A fitted model's guesses for possibly hypothetical materials (not calculations)

formula & space group & system & method & surface energy [J/m2] \\
\hline
W3Al2 & I4/mmm & (001) surface & ML-r2SCAN+rVV10 & 1.63 \\
InAl₃TaGe₃ & P6̄m2, no. 187 & (0001) facet & ML-DFT (r2SCAN) & 0.47 \\